cobalt-iron-bismuth-carbon amorphous alloy (45 at.% Co, 37 at.% Fe, 13 at.% Bi and 5 at.% C) / ML-DFT-r2SCAN (remark: a learned potential made the glass; the modulus is about 15% above a fully relaxed glass's) / Young's modulus (Y) 102 GPa
amorphous lanthanum-nitrogen-hydrogen (34 at.% La, 42 at.% N and 24 at.% H, ρ = 2.651 g/cm³) / ML-r²SCAN+rVV10 (remark: a learned potential made the glass) / Young's modulus (Y) 114 GPa
copper-tantalum-yttrium amorphous alloy (36 at.% Cu, 33 at.% Ta and 31 at.% Y) / ML-DFT-r2SCAN (remark: a learned potential made the glass; the modulus is about 15% above a fully relaxed glass's) / Young's modulus (Y) 64 GPa
amorphous germanium-silicon-tellurium-selenium (13 at.% Ge, 14 at.% Si, 63 at.% Te and 10 at.% Se) / ML-r²SCAN+rVV10 (remark: a learned potential made the glass) / Young's modulus (Y) 17.7 GPa
amorphous germanium-silicon-sulfur (11 at.% Ge, 7 at.% Si and 82 at.% S) / ML-r²SCAN+rVV10 (remark: a learned potential made the glass) / Young's modulus (Y) 10.7 GPa
a-Hf23.8La10.1Al2.2O59.4N4.5 / ML-r²SCAN+rVV10 (remark: a learned potential made the glass) / Young's modulus (Y) 121 GPa
amorphous Ca/Hf-doped Al2O3 (11 cation % Ca and 6 cation % Hf) / ML-r²SCAN+rVV10 (remark: a learned potential made the glass) / Young's modulus (Y) 140 GPa
cobalt-iron-boron amorphous alloy (78 at.% Co, 15 at.% Fe and 7 at.% B) / ML-DFT-r2SCAN (remark: a learned potential made the glass; the modulus is about 15% above a fully relaxed glass's) / Young's modulus (Y) 157 GPa